formula  symmetry  system  method  antisite pair formation energy (nearby sites) [eV]
sodium lanthanum yttrium sulfide Na3La2YS6  C2/m  (S_Y + Y_S) defect complex, charge: 0  ML-r2SCAN+rVV10  7.2
Ca-Au-Zn compound CaAu6Zn2  P6/mmm  (Au_Ca + Ca_Au) defect complex, charge: 0  ML-DFT-r2SCAN  1.6
Be2SeS  I-42d  S and Se on each other's sites, charge: 0  ML-DFT-r2SCAN  0.0
magnesium tin phosphide MgSnP2  Pbam  (Sn_Mg + Mg_Sn) defect complex, charge: 0  ML-DFT-r2SCAN  1.0
Mg-Co compound Mg3Co  P4/mmm  (Co_Mg + Mg_Co) defect complex, charge: 0  ML-DFT-r2SCAN  0.9
lanthanum niobium oxide La2Nb5O9  P4/mmm  (La_Nb + Nb_La) defect complex, charge: 0  ML-DFT-r2SCAN  5.9
ZrPd3  I4/mmm  Pd and Zr on each other's sites, charge: 0  ML-DFT-r2SCAN  2.5
Zr3HfN4  R-3m  Hf and Zr on each other's sites, charge: 0  ML-DFT-r2SCAN  -0.1